Estimated by a model fitted to DFT

crystal & space group & system & theory & result \\
\hline
ZrSiO4 & I41/amd & Fe on Zr's site next to Mo on Si's site & ML-HSE06 & binding energy (positive if they attract) (Fe_Zr(-1) + Mo_Si(0) → Fe_Zr–Mo_Si(-1)) 0.64 eV \\
rhombohedral LaAlO3 & - & Zn incorporated on the Al sublattice complexed with a Co interstitial defect & ML-estimated HSE06 & binding energy (positive if they attract) (between neutral defects) 4.2 eV \\
InP & - & Co interstitial defect complexed with a native P interstitial & surrogate HSE06 & binding energy (positive if they attract) (Co_i(+1) + P_i(0) → Co_i–P_i(+1)) 0.64 eV \\
quartz (SiO2) & P3_221 & Te incorporated on the O sublattice complexed with a native O interstitial & ML-estimated HSE06 & binding energy (positive if they attract) (Te_O(0) + O_i(0) → Te_O–O_i(0)) 2.91 eV \\